Output of a DFT surrogate for possibly hypothetical materials (not first-principles results).

crystal	symmetry	functional	index of refraction at 589 nm
RbLuO2	R-3m	ML-r2SCAN shifted to the HSE06 gap	1.87